Throughout this document, values are a machine-learned model's estimates of what the named functional would produce, not calculations or measurements. Some random noise has been added.

ML-r2SCAN+rVV10 puts the work of separation (relaxed separated slabs minus the joined interface, per unit area, with the impurity on its preferred side) for Au(111) bonded to rock salt-structured KCl(001) with 12.9 atoms of carbon per square nanometre in between (remark: this method failed a lab check: a work of adhesion's change between two substrates) at about 0.40 J/m2.
Note on Fe2P-structured Pd2Si(10-11) covered first with a sheet density of 1.3e15 carbon atoms per cm² and then with Ag(111) (remark: this method has passed no lab check, and failed one on pairs that react): relaxed separation energy per unit area with ML-r2SCAN+rVV10 is 1.4 J/m2.
Turning to the Re(0001)/rock salt-structured NbN(001) interface with 0.47 ML of aluminum (remark: not checked against measurements), the ML-DFT-r2SCAN work of separation (relaxed separated slabs minus the joined interface, per unit area, with the impurity on its preferred side) amounts to 1.5 J/m2.
ML-r2SCAN+rVV10 | Cr(110) on N-terminated antiperovskite-structured Ti3AlN(001) with 10.9 atoms/nm² of boron trapped beneath the film (remark: this method has passed no lab check, and failed one on pairs that react) | relaxed film-substrate work of separation | 4.12 J/m2
At the ML-r2SCAN+rVV10 level, the relaxed work of separation for a film of Nb(110) on anti-CdI2-structured Ta2C(01-11) with 12.6 atoms of carbon per square nanometre at the interface (remark: this method has passed no lab check, and failed one on pairs that react) is 3.7 J/m2.
ML-r2SCAN+rVV10 impurity-modified work of separation for an interface holding 5.3e14 fluorine atoms per square centimetre between Au(001) and GeO2(100) (rutile type) (remark: this method failed a lab check: a work of adhesion's change between two substrates): about 1.48 J/m2.
Evaluating the separation energy per unit area (after relaxation, impurity kept on the side that minimizes the energy) for the NiAl(110)/CrB-structured VB(101) junction incorporating phosphorus at a coverage of 3/4 ML (remark: this method has passed no lab check, and failed one on pairs that react) with ML-r2SCAN+rVV10 gives 1.21 J/m2.
The short answer is that the ML-DFT-r2SCAN interfacial work of separation for Pt(001) on TiO2(100) (rutile type) with boron at a coverage of 1/3 ML where the two meet (remark: not checked against measurements) is 0.6 J/m2.
Here the work of separation for TiN(001) deposited over hydrogen at 10.2 atoms per nm² on Ta-terminated 211 MAX-structured Ta2AlC(0001) (remark: this method has passed no lab check, and failed one on pairs that react) is given by ML-r2SCAN+rVV10 as 1.0 J/m2.
The short answer is that the ML-DFT-r2SCAN impurity-modified work of separation for Cu(001)/ZrO2-terminated cubic perovskite-structured BaZrO3(001) with carbon impurities at 3.4e14 cm⁻² between film and substrate (remark: not checked against measurements) is about 0.9 J/m2.
For the impurity-modified work of separation for a film of Ir(111) on anti-CdI2-structured Ta2C(0001) with 1.7 atoms of sulfur per square nanometre at the interface (remark: this method has passed no lab check, and failed one on pairs that react), the ML-r2SCAN+rVV10 value is about 4.7 J/m2.
For a system consisting of Al(111) deposited over 3.1e14 atoms/cm² of hydrogen on TaN(11-20) (ε-TaN type) (remark: this method has passed no lab check, and failed one on pairs that react), the ML-r2SCAN+rVV10 relaxed work of adhesion is 1.6 J/m2.
Next is an interface holding oxygen impurities at 3.6e14 cm⁻² between Ag(001) and rutile-structured MgF2(100) (remark: not checked against measurements), where ML-DFT-r2SCAN puts the relaxed interfacial work of separation at 0.5 J/m2.
The interfacial work of separation (both surfaces relaxed, impurity retained by the one that binds it more strongly) obtained with ML-r2SCAN+rVV10 for Au(111) on Pt-terminated delafossite-structured PtCoO2(0001) with boron at an areal density of 8.3 nm^-2 between them (remark: this method has passed no lab check, and failed one on pairs that react) is 2.6 J/m2.
The relaxed interfacial work of separation for the interface between Fe(110) and rock salt-structured NaCl(110) containing hydrogen at 9.1 atoms per nm² (remark: this method failed a lab check: a work of adhesion's change between two substrates), according to ML-r2SCAN+rVV10, is about 0.5 J/m2.
Evaluating the relaxed work of separation for the Sn(100)/Ga2O3(100) (β-gallia type) interface after the addition of sulfur at an areal density of 12.2 nm^-2 (remark: this method failed a lab check: a work of adhesion's change between two substrates) with ML-r2SCAN+rVV10 gives about 0.32 J/m2.
Within ML-r2SCAN+rVV10, the work of adhesion (energy per area to part the interface into relaxed surfaces, leaving the impurity where the energy is lower) for Ga(010) on FeB-structured TiSi(001) with 2.5e14 oxygen atoms per square centimetre between them (remark: this method has passed no lab check, and failed one on pairs that react) comes to 1.7 J/m2.
For the relaxed work of adhesion for the Pb(001)/TaN-terminated TaN(11-21) (ε-TaN type) interface with aluminum at 9.5 atoms per nm² (remark: this method has passed no lab check, and failed one on pairs that react), the ML-r2SCAN+rVV10 value is about 1.5 J/m2.
